# Output of a DFT surrogate for materials that may not exist

ML-r2SCAN run on PtSi (R-3m) (remark: without LO-TO splitting) finished: highest optical phonon frequency at Γ = 368 1/cm